Machine-learning estimates, not calculations

orthorhombic NbB(010)/tetragonal Hf3Te2(001) interface; ML-predicted r²SCAN+rVV10; work of separation: 1.8 J/m²
β′-TaRu(101)/B27-TiB(101) interface; ML-predicted r²SCAN+rVV10; work of separation: 4.8 J/m²
Im-3m W(100) on Pm-3n V3Si(110); ML-predicted r²SCAN+rVV10; work of separation: 5.8 J/m²
I4/mmm MoSi2(110) on Fd-3m LaRh2(111); ML-predicted r²SCAN+rVV10; work of separation: 3.1 J/m²
L12 VRh3(100)/orthorhombic IrSi(011) interface; ML-predicted r²SCAN+rVV10; work of separation: 4.2 J/m²
Ibam SiSe2(100) on Cmcm MgTi2O5(001); ML-predicted r²SCAN+rVV10; work of separation: 0.2 J/m²
Ca(001) in contact with zinc blende-structured SiC(110); ML-predicted r²SCAN+rVV10 (remark: this method failed its lab check); work of separation: 2.2 J/m²
trigonal Ta2C(10-10)/hexagonal Ru(0001) interface; ML-predicted r²SCAN+rVV10; work of separation: 6 J/m²
Pt(111) on Mo2C(110) (ζ-Fe2N structure); ML-predicted r²SCAN+rVV10 (remark: this method has passed no lab check, and failed one on pairs that react); work of separation: 4.5 J/m²
Pm-3m Ti3InN(100) on Pm-3m ScAl3(110); ML-predicted r²SCAN+rVV10; work of separation: 2.9 J/m²
monoclinic ZrS3(001)/α-AlAsO4(01-12) interface; ML-predicted r²SCAN+rVV10; work of separation: 0.3 J/m²
P63/mmc Zr(0001) on P4/nmm TmOI(001); ML-predicted r²SCAN+rVV10 (remark: this method failed a lab check: work of separation); work of separation: 1 J/m²
Hf(0001) in contact with MoO2(010); ML-predicted r²SCAN+rVV10 (remark: this method has passed no lab check, and failed one on pairs that react); work of separation: 4.2 J/m²
cubic Mo3Ga(111)/hexagonal Ta2GaC(0001) interface; ML-predicted r²SCAN+rVV10; work of separation: 4.8 J/m²
rutile RuO2(110)/cubic VN(100) interface; ML-predicted r²SCAN+rVV10; work of separation: 2.2 J/m²
cubic LaNi2(110)/rutile RuO2(110) interface; ML-predicted r²SCAN+rVV10; work of separation: 3.7 J/m²
Na(110) in contact with MoSi2(110); ML-predicted r²SCAN+rVV10 (remark: this method has passed no lab check, and failed one on pairs that react); work of separation: 1.2 J/m²
tetragonal Ta5Si3(101)/trigonal GeO2(10-10) interface; ML-predicted r²SCAN+rVV10 (remark: this method failed a lab check: work of separation); work of separation: 3.8 J/m²
P-421m BaTe3(100) on Pnma BaSi2O5(100); ML-predicted r²SCAN+rVV10; work of separation: 0.4 J/m²
fcc Cu(110)/tetragonal TiAlN2(110) [rock salt (100)] interface; ML-predicted r²SCAN+rVV10; work of separation: 1.8 J/m²
V(110) in contact with Ca-terminated CaSnO3(010); ML-predicted r²SCAN+rVV10 (remark: this method failed a lab check: a work of adhesion's change between two substrates); work of separation: 1.8 J/m²
monoclinic Pt3Si(110)/monoclinic In2Ge2O7(110) interface; ML-predicted r²SCAN+rVV10 (remark: this method failed a lab check: work of separation); work of separation: 1.8 J/m²
cubic TiW(110) [bcc (110)]/SiC(110) [F-43m] interface; ML-predicted r²SCAN+rVV10 (remark: this method failed a lab check: work of separation); work of separation: 5.1 J/m²
P63/mmc CuS(0001) on P63mc ZnS(10-10) [4H polytype]; ML-predicted r²SCAN+rVV10 (remark: this method failed a lab check: work of separation); work of separation: 1.1 J/m²